Values estimated by a neural network for materials that may not exist (not first-principles results):

YAl0.5Sc0.5O3/Ba0.5Sr0.5TiO3 heterostructure, coherently strained to (001)-oriented SrTiO3 by an ML model of a dielectric-dependent hybrid with spin–orbit coupling (remark: this method failed a lab check) -> conduction band lineup (Ba0.5Sr0.5TiO3 measured from YAl0.5Sc0.5O3) -3.14 eV